# Output of a DFT surrogate for possibly hypothetical materials

compound; functional; VBM of the film relative to the substrate [eV]
Fm-3m KI(100) deposited on P3_121 GeO2(10-11); ML-r2SCAN+rVV10 with HSE06 band edges; 2.37
Pbca HfO2(011) deposited on I-42d CuGaS2(101); ML-r2SCAN+rVV10 with HSE06 band edges; -2.83